Estimates, from a fitted model

Table. ML-estimated bulk modulus B [GPa].
As$_{4}$EuNi$_{4}$Rb = 48.3
Ca$_{0.84}$La$_{0.16}$Co$_{1.89}$As$_{2}$ = 72
Ni$_{2}$SbSe$_{2}$ = 56
Ag$_{3}$Eu$_{2}$ = 39.7
H$_{2}$O$_{5}$RuZn$_{2}$ = 94
HoO3Sm = 153
HfK$_{8}$O$_{6}$ = 40.8
GdV = 60
Fe(BrO3)3 = 33.0
BaRuS$_{3}$ = 64
Mn$_{3}$PtTaZn$_{9}$ = 115
In$_{0.4851}$Sc$_{0.0539}$Ta$_{3}$O$_{4}$ = 214
CoPdReRu = 276
SmAgTe2 = 45.4
Fe$_{2}$Se = 79
PtBH$_{10}$C$_{2}$ = 17.8
C$_{4}$Ir = 250
Ru0.89Co0.11O2 = 264
Li$_{2}$O$_{5}$PSi = 90
Cd$_{2}$Si = 63
Ba3SmRhO6 = 108
Rh2Zn2H8Cu2N2O7 (P21) = 73
Nb$_{0.87}$Hf$_{0.13}$As = 165
MnNi1.4Cu0.6Sb = 108